# Predictions of a model fitted to DFT

LaAlO3(10−10) (rhombohedral perovskite type)/Ir(111) interface | ML-r2SCAN+rVV10 with HSE06 band edges | Ec − EF at the interface 2.57 eV